Compound, Space group, Method, Electron mass (along c) [m_e]
Rb6BiSb, #187, ML-r2SCAN+rVV10, 0.135
Ba4Ca6Sn5Te10O10, P-1, ML-r2SCAN, 0.97